Calculated results with some random noise added

| compound | system | theory | remark | 0/-2 level, VBM-referenced [eV] |
|---|---|---|---|---|
| monoclinic HfO2 | 1NN complex of a single In atom replacing Hf with substitutional La on the Hf site | approximate HSE06 | the host may rearrange around In_Hf–La_Hf(0) | 1.63 |